A fitted model's guesses for known or invented materials:

We ran ML-r2SCAN and r2SCAN+rVV10 on GaAlSb₂ (P-4m2) and found that its electronic permittivity is 12.3.
When ThZr₃O₈ (P1) is calculated with ML-r2SCAN, the electronic permittivity is 4.88.
We ran ML-HSE06 on Ba₂Zn₂Sb₂O (P6₃/mmc) and found that its electronic permittivity is 9.6.
When NdInO₃ (Pnma) is calculated with ML-HSE06, the electronic permittivity is 4.20.